Approximate values from a learned model for materials that may not exist (not first-principles results).

| crystal | space group | system | method | remark | result |
|---|---|---|---|---|---|
| SiMgOxNy glass (Si:Mg = 94:6, O:N = 73:27) | - | - | an ML model of a learned potential | - | volumetric mass density 2.52 g/cm^3 |
| Rh3Te2/InP(001) | - | - | ML-r²SCAN with HSE06 band edges | this method failed a lab check | electron barrier height 0.45 eV |
| P6_3/mmc Hf(10-10)/Pnma FeB(110) junction | - | - | ML-r²SCAN+rVV10 | this method failed a lab check | work per unit area to separate the interface into two free surfaces 4.87 J m⁻² |
| bilayer GeAs2S6 | - | - | ML-r²SCAN+rVV10 | this method failed a lab check | energy per unit area required to separate the layers 0.262 J m⁻² |
| orthorhombic ScGaO3 | Pnma, orthorhombic | Sc vacancy migration, ion charge: 3, path: the easiest | ML-r²SCAN on a learned potential's paths | - | activation energy for migration 2.83 eV |
| amorphous SiO2/HfO2 with an oxide layer of 75% Ho and 25% Zr | - | - | ML-r2SCAN meta-GGA | a learned potential made the glass; this method failed a lab check; the HfO2 is largely crystalline | gate threshold voltage shift -0.278 V |
| tetragonal YZn11 | I4_1/amd, tetragonal | - | ML-r2SCAN meta-GGA | - | shear modulus μ 59 GPa |
| BaxCa1−xSnO3 (x = 0.5)/Sr0.5Pb0.5Sn0.75Ti0.25O3, (001) orientation, at the in-plane lattice constant of SrSnO3 | - | - | an ML model of a dielectric-dependent hybrid + spin-orbit coupling | this method failed a lab check | barrier height for holes going from Ba0.5Ca0.5SnO3 to Sr0.5Pb0.5Sn0.75Ti0.25O3 -1.34 eV |
| monoclinic SrTa2V2O11 | Cc, monoclinic | - | ML-HSE06 hybrid DFT | - | predicted band gap 4.10 eV |
| Cu2Ni3V(PO4)6 | P1 | - | ML-HSE06 hybrid DFT | - | predicted band gap 0.78 eV |
| ZrTaRh2 | Fm-3m | (100) surface | ML-DFT (PBEsol) | - | work function φ 4.18 eV |
| AlAs1−xPx (x = 0.5625)/Si, (110) orientation, at the in-plane lattice constant of AlAs0.99Sb0.01 | - | - | ML-HSE06 + spin-orbit coupling | this method failed a lab check | barrier height for electrons going from AlAs0.4375P0.5625 to Si -0.29 eV |
| rhombohedral La2Ga2CuAg4Rh | R3m, rhombohedral | - | ML-r2SCAN meta-GGA | - | bare plasma frequency ωpl 4.12 eV |
| trigonal SrMg5Bi4(10-12) surface | P-3m1, trigonal | - | ML-r²SCAN+rVV10 | - | surface energy γ 0.51 J m⁻² |
| Al2Cu2BO | P-6m2 | - | ML-r2SCAN meta-GGA | - | formation energy from the elements -0.70 eV per atom |
| trigonal Pt2TcO6 | P-31m, trigonal | O vacancy migration, ion charge: 2, path: the easiest | ML-r²SCAN on a learned potential's paths | - | activation energy for migration 2.16 eV |
| C2/c BiVO4(010)/F-43m BAs(110) junction | - | - | ML-r²SCAN+rVV10 | this method failed a lab check | work per unit area to separate the interface into two free surfaces 1.22 J m⁻² |
| GaN/a-Si0.9Sn0.1O2 interface | - | - | ML-r²SCAN with hybrid band edges | a learned potential made the glass; this method failed a lab check | barrier height for electrons going from GaN to Si0.9Sn0.1O2 2.37 eV |
| Na2Si3Ge3As6 | I-42m | - | ML-r²SCAN+rVV10 | - | B0 35.7 GPa |
| orthorhombic RbMgAlP2 | Cccm, orthorhombic | temperature: 300 | ML-r2SCAN meta-GGA | - | average lattice thermal conductivity κL at room temperature without isotope scattering (Boltzmann transport equation, r2SCAN) 4.0 W m-1 K-1 |
| YSi2 | F222 | (110) surface | ML-r2SCAN meta-GGA | - | work function φ 3.88 eV |
| crystalline Ir3Cu on top of a-ZrO2, with 2 interfacial O atoms per nm² | - | - | ML-r2SCAN meta-GGA | a learned potential made the glass; this method failed a lab check | effective work function (EWF) 5.13 eV |
| monoclinic PtGa2O4 | P2_1/m, monoclinic | - | ML-r²SCAN+rVV10 | - | predicted band gap 0.77 eV |
| amorphous Hf57B27Co16 oxide | - | - | ML-r²SCAN+rVV10 | a learned potential made the glass | volumetric mass density 7.36 g/cm^3 |
| Fd-3m LuRh2(111)/Fm-3m Co2FeAl(100) junction | - | - | ML-r²SCAN+rVV10 | this method failed a lab check | work per unit area to separate the interface into two free surfaces 4.69 J m⁻² |
| amorphous Ga89Hf11 oxide | - | - | ML-r²SCAN+rVV10 | a learned potential made the glass | Young's modulus (Y) 121 GPa |
| I4/mmm MoSi2(001)/I4/mmm Sr2TiO4(001) | - | - | ML-r²SCAN+rVV10 with HSE06 band edges | this method failed a lab check | electron barrier height 0.17 eV |
| Si0.34As0.33Sb0.33 glass | - | - | ML-r²SCAN+rVV10 | a learned potential made the glass | E_form 0.08 eV per atom |
| BaBi2B4O10 | P21/c | Pb on Bi's site | ML-HSE06 hybrid DFT | further charges may be stable | ε(0/-1) − Ev 1.09 eV |
| Fm-3m RbF(100) on Pnnm In4Se3(010) | - | - | ML-r²SCAN+rVV10 with HSE06 band edges | - | barrier height for holes going from RbF to In4Se3 -4.12 eV |
| BiAlO3 | Cmc21 | interstitial Al, in the growth that favours it most | ML-r²SCAN+rVV10 with HSE06 band edges | further charges may be stable | midgap formation energy 4.08 eV |
| CaLaAgTe3 | Cmcm | - | ML-HSE06 hybrid DFT | - | electronic dielectric constant 7.86 |